Estimated by a model fitted to DFT

crystal; theory; work per unit area to separate the interface into two free surfaces [J/m²]
LiZn(110) covered by MoSi2(101); ML-r2SCAN+rVV10; 2.48
LuRh2(100) covered by CuAu3(110); ML-r2SCAN+rVV10; 3.67
Ti3B4(001) covered by Zn(10-10); ML-r2SCAN+rVV10; 2.82
ScGe(001) covered by Ta2Ni(211); ML-r2SCAN+rVV10; 3.41